Machine-learning estimates, not calculations

crystal & case & theory & diffusion barrier [eV] \\
\hline
monoclinic HfO2 & N on interstitial sites in the -3 charge state & ML-r2SCAN & 2.33 \\